La5ThCu2As4P4 in No. 8 by ML-PBEsol + spin-orbit coupling => intrinsic resistivity at 300 K 68 micro-ohm cm
Mg6Ga2CoPt3O18 in No. 156 by ML-r2SCAN => plasma frequency ω_p 0.95 eV
FeNi6 (21-31) surface in No. 148 by an ML model of the study of adsorption in HSE06+D4 (starting from r2SCAN's structures) => ΔE_ads(OH) at the HSE06-D4 level -0.52 eV
MgSTe (Te content 12.5%)/Hg0.125Zn0.625Mg0.25Se heterojunction grown on Zn0.75Cd0.25Se(001) by ML-HSE06 + spin-orbit coupling (remark: this method failed a lab check) => valence band lineup (MgS0.875Te0.125 measured from Hg0.125Zn0.625Mg0.25Se) -0.53 eV